Zr6PtSb (Pm-3), (312) surface plane by ML-GGA-PBEsol -> surface energy σ 1.84 J/m^2
VIr2Sn8 (Immm) by ML-r²SCAN -> Drude plasma energy ħΩ_p 2.38 eV